Estimated by a model fitted to DFT

monoclinic HfO2 in P21/c, B at a site normally held by Hf paired with the V_O defect at nearest-neighbour distance by estimated HSE06 -> energy gain upon B_Hf(-1) + v_O(+2) → B_Hf–v_O(+1) 1.83 eV